Co2Cr4H6NiRh2 (space group P-6m2) | ML-r²SCAN | net magnetic moment μ: 0.001 Bohr magnetons per atom
Au2MnO5 (space group P2_1/c) | ML-r²SCAN | net magnetic moment μ: 0.001 Bohr magnetons per atom